Surrogate-model predictions

ML-predicted r2SCAN+rVV10 gives trigonal TiTe2(0001) deposited on orthorhombic AuSn4(010) a work of separation (WoS) of 0.43 J/m^2.